Learned estimates of DFT results for known or invented materials:

Crystal	Space group	Case	Functional	Formation energy of a pair of neighbouring anti-site defects [eV]
Cr2CSe	P6_3/mmc	C and Se on each other's sites, charge: 0	ML-DFT (r2SCAN)	3.36